Output of a DFT surrogate for real and hypothetical materials (not calculations)

ML-r2SCAN run on CsRbTe (space group Pnma), (1 0 0)-oriented surface finished: VBM depth below vacuum = 2.73 eV
ML-r2SCAN+rVV10 run on Cd3SeS2 (space group P-3m1), (01-12)-oriented surface finished: VBM depth below vacuum = 5.43 eV
ML-r2SCAN run on Li5Ni4FeTi2O12 (space group C2), (0 0 1)-oriented surface finished: VBM depth below vacuum = 3.60 eV
ML-r2SCAN run on RbBiO3 (space group Pn-3), (1 1 1)-oriented surface finished: VBM depth below vacuum = 4.86 eV
ML-r2SCAN run on CoGeTeO6 (space group Cmm2), (1 1 1)-oriented surface finished: VBM depth below vacuum = 6.16 eV
ML-r2SCAN run on CsSrAs (space group F-43m), (1 1 0)-oriented surface finished: VBM depth below vacuum = 2.59 eV
ML-r2SCAN+rVV10 run on TlGe4LaSe6 (space group I41/amd), (1 0 0)-oriented surface finished: VBM depth below vacuum = 4.76 eV
ML-r2SCAN+rVV10 run on NaReSiO6 (space group P-1), (001) surface finished: VBM depth below vacuum = 7.42 eV
ML-r2SCAN run on BiRhO3 (space group Cmcm), (170) surface finished: VBM depth below vacuum = 4.35 eV
ML-r2SCAN run on Ca2MgPN (space group P4/mmm), (101) surface finished: VBM depth below vacuum = 2.52 eV
ML-r2SCAN run on SrAg2GeS4 (space group Pnnm), (101) surface finished: VBM depth below vacuum = 4.83 eV
ML-r2SCAN+rVV10 run on Ba3Sn2O5S2 (space group I4/mmm), (0 0 1)-oriented surface finished: VBM depth below vacuum = 5.55 eV
ML-r2SCAN run on AlCr2Cd4BO10 (space group P212121), (1 0 1)-oriented surface finished: VBM depth below vacuum = 4.77 eV
ML-r2SCAN+rVV10 run on Tl2SnSe3 (space group P21/m), (0 0 1)-oriented surface finished: VBM depth below vacuum = 4.64 eV
ML-r2SCAN+rVV10 run on FrCrTe2 (space group R3m), (10-14)-oriented surface finished: VBM depth below vacuum = 3.55 eV
ML-r2SCAN run on Fe3Ga5O12 (space group P21/m), (1 0 0)-oriented surface finished: VBM depth below vacuum = 6.31 eV